ML estimates for real and hypothetical materials (not calculations).

ML-r²SCAN with HSE06's shift predicts that amorphous Sb24Si20Te56 (remark: a learned potential made the glass; this method failed a lab check) has an estimated Tauc band gap of 0.92 eV.